tetragonal Zr2RhSb3 [P-4m2]
functional: ML-LDA
formation energy: -0.68 eV per atom

interface between crystalline TiC and HfSiO4, with 4.5 O/nm² at the interface
functional: ML-r2SCAN
remark: a learned potential made the glass
unrelaxed work of separation: 2.59 J/m2